# Learned estimates of DFT results (not first-principles results)

We ran ML-r²SCAN+rVV10 on La(001) in contact with C-terminated MoC(0001) (remark: this method failed a lab check) and found that its interfacial cleavage energy is 4.81 J/m2.
We ran ML-r²SCAN+rVV10 on Pt(001) in contact with TiSi(110) (remark: this method failed a lab check) and found that its interfacial cleavage energy is 4.71 J/m2.